Machine-learning estimates, not calculations

YF3 [Pnma], S migration by the interstitial mechanism, orthorhombic, charge 0
functional: estimated r2SCAN
migration barrier: 0.55 eV

cuprite Cu2O, Ca interstitial [+2]
functional: estimated r2SCAN
energy barrier for diffusion (excluding formation): 0.29 eV

zinc-blende CdTe, interstitial vanadium diffusion, charge state +3
functional: ML-hybrid DFT (HSE06)
migration barrier: 1.18 eV

Al2O3, diffusing As interstitials in charge state +1, corundum
functional: estimated r2SCAN
activation energy for migration: 2.16 eV

HfSiO4 [I41/amd], As in interstitial configuration, q = +5, zircon-type
functional: ML-predicted HSE06
energy barrier for diffusion (excluding formation): 1.5 eV

SiC [P63mc], Y migration by the vacancy mechanism, 4H, on C's site, paired with a vacancy of C, charge -2
functional: ML-predicted r2SCAN
migration barrier: 4.1 eV

Y2O3 [Ia-3], Sr migration by the interstitial mechanism, bixbyite, charge +2
functional: ML-r2SCAN
energy barrier for diffusion (excluding formation): 1.75 eV

GaP, Ta(Ga) diffusing via V(Ga), q = -2, zinc-blende
functional: surrogate HSE06
migration barrier: 2.22 eV